# Output of a DFT surrogate for known or invented materials (not simulated directly)

ML-HSE06 run on Cu8TeSe3S4 [P4/mmm] finished: predicted band gap = 0.00 eV
ML-r2SCAN+rVV10 run on monolayer h-BN on Td-WTe2 finished: unrelaxed work of separation = 0.25 J/m²
ML-r2SCAN+rVV10 with HSE06 band edges run on monolayer MoS2 contacted by NiTe2 (remark: this method failed a lab check) finished: electron barrier = 0.54 eV
ML-r2SCAN with HSE06 band edges run on Re deposited on c-BN (110) (remark: this method failed a lab check) finished: electron barrier = 3.15 eV